Estimated by a model fitted to DFT

P-6m2 WN(0001) on Fd-3m Ca2Ta2O7(110) was studied in ML-estimated r2SCAN+rVV10 (remark: this method failed a lab check: work of separation), where its work of separation per unit area equals 1.33 J m⁻².
BaHI(001) covered by trigonal SiO2(01-11) was studied in ML-estimated r2SCAN+rVV10, where its work of separation per unit area equals 0.56 J m⁻².
Within ML-estimated r2SCAN+rVV10, Ce(111)/NiGe(210) (MnP structure) (remark: this method has passed no lab check, and failed one on pairs that react) is found to have an interface separation energy of 3.03 J m⁻².
Within ML-estimated r2SCAN+rVV10, Mg2GeO4(110) covered by BiInO3(010) is found to have a work of separation per unit area of 2.76 J m⁻².
RuAl(110)/Hf-terminated SrHfO3(010) (orthorhombic perovskite structure) was studied in ML-estimated r2SCAN+rVV10 (remark: this method failed a lab check: a work of adhesion's change between two substrates), where its interface separation energy equals 1.56 J m⁻².
TlSbTe2(0001) covered by PtSe2(0001) was studied in ML-estimated r2SCAN+rVV10 (remark: this method failed a lab check: work of separation), where its work of separation per unit area equals 0.27 J m⁻².
Within ML-estimated r2SCAN+rVV10, Ta2Se3(10-1) covered by Zr2Si(001) is found to have a work of separation per unit area of 2.13 J m⁻².
Within ML-estimated r2SCAN+rVV10, Rh(001) on PbF2(111) (fluorite structure) (remark: this method failed a lab check: a work of adhesion's change between two substrates) is found to have an interface separation energy of 0.98 J m⁻².
C2/m TaAs2(10-1) on I4/mcm Hf2Ge(101) was studied in ML-estimated r2SCAN+rVV10, where its work of separation per unit area equals 2.39 J m⁻².
Mo(110)/Ca-terminated CaTiO3(010) (orthorhombic perovskite structure) was studied in ML-estimated r2SCAN+rVV10 (remark: this method failed a lab check: a work of adhesion's change between two substrates), where its interface separation energy equals 1.36 J m⁻².
Nb(110) covered by Nb6C5(11-1) was studied in ML-estimated r2SCAN+rVV10, where its work of separation per unit area equals 4.4 J m⁻².
Within ML-estimated r2SCAN+rVV10, Bi4Se3(0001) covered by WN(10-10) is found to have a work of separation per unit area of 0.53 J m⁻².
Ce(001)/Ni2B(101) (CuAl2 structure) was studied in ML-estimated r2SCAN+rVV10 (remark: this method has passed no lab check, and failed one on pairs that react), where its interface separation energy equals 3.9 J m⁻².
Within ML-estimated r2SCAN+rVV10, Hf5Ge3(10-10) covered by ScGe2(021) is found to have a work of separation per unit area of 3.26 J m⁻².
Within ML-estimated r2SCAN+rVV10, CoAl(110)/SrVO3(110) (cubic perovskite structure) (remark: this method has passed no lab check, and failed one on pairs that react) is found to have an interface separation energy of 1.4 J m⁻².
KLaTe2(10-14) covered by HfRu(110) was studied in ML-estimated r2SCAN+rVV10 (remark: this method failed a lab check: work of separation), where its work of separation per unit area equals 1.43 J m⁻².
ZnFe2O4(110) covered by Pb(110) was studied in ML-estimated r2SCAN+rVV10 (remark: this method failed a lab check: work of separation), where its work of separation per unit area equals 1.16 J m⁻².
Within ML-estimated r2SCAN+rVV10, cubic CdS(110) covered by Hf2Te(100) (remark: this method failed a lab check: work of separation) is found to have a work of separation per unit area of 1.32 J m⁻².
Within ML-estimated r2SCAN+rVV10, GeSe(100) covered by NbB2(10-11) (remark: this method failed a lab check: work of separation) is found to have a work of separation per unit area of 0.92 J m⁻².
Ir(001)/Si2N2O(010) (sinoite structure) was studied in ML-estimated r2SCAN+rVV10 (remark: this method failed its lab check), where its interface separation energy equals 2.76 J m⁻².
Tl(0001)/SiO2(110) (rutile structure) was studied in ML-estimated r2SCAN+rVV10 (remark: this method failed a lab check: a work of adhesion's change between two substrates), where its interface separation energy equals 0.63 J m⁻².
R-3m CuAlO2(01-12) on Pm-3m KZnF3(100) was studied in ML-estimated r2SCAN+rVV10, where its work of separation per unit area equals 1.49 J m⁻².
V3Sb(100) covered by bcc W(100) was studied in ML-estimated r2SCAN+rVV10, where its work of separation per unit area equals 5.56 J m⁻².
Within ML-estimated r2SCAN+rVV10, ZnWO4(010) covered by SnO2(100) is found to have a work of separation per unit area of 0.66 J m⁻².
Fd-3m Fe3O4(100) on P4/nmm BiOI(001) was studied in ML-estimated r2SCAN+rVV10 (remark: this method failed a lab check: work of separation), where its work of separation per unit area equals 0.51 J m⁻².
P63/mmc Ru(10-11) on P-4m2 Si3Ge(112) [diamond structure (110)] was studied in ML-estimated r2SCAN+rVV10 (remark: this method failed a lab check: work of separation), where its work of separation per unit area equals 4.14 J m⁻².
Cu(001) on SrHfO3(001) (orthorhombic perovskite structure) was studied in ML-estimated r2SCAN+rVV10 (remark: this method failed a lab check: a work of adhesion's change between two substrates), where its interface separation energy equals 1.25 J m⁻².
P42/mnm MoO2(001) on Im-3m Nb(100) was studied in ML-estimated r2SCAN+rVV10, where its work of separation per unit area equals 3.3 J m⁻².
ScGe(001) covered by RuAl(100) was studied in ML-estimated r2SCAN+rVV10, where its work of separation per unit area equals 4.7 J m⁻².
Within ML-estimated r2SCAN+rVV10, orthorhombic SrZrO3(010) covered by Li3NbO4(100) is found to have a work of separation per unit area of 1.76 J m⁻².
P6/mmm YCu5(0001) on R-3m KNdTe2(10-11) was studied in ML-estimated r2SCAN+rVV10 (remark: this method failed a lab check: work of separation), where its work of separation per unit area equals 0.92 J m⁻².
HoRh(110) covered by YbIn(100) was studied in ML-estimated r2SCAN+rVV10, where its work of separation per unit area equals 2.36 J m⁻².